1. SrZrAl3Si3Pd2 [Cm]: ML-DFT (r2SCAN) ε″ (interband, 3 eV) 17.2
2. SrMgCo4 [I41/a]: ML-DFT (r2SCAN) ε″ (interband, 3 eV) 10.0